Surrogate-model predictions

CaF2 (Fm-3m), interstitial Pt atom carrying total charge +2, fluorite-type by ML-predicted r2SCAN → migration barrier 2 eV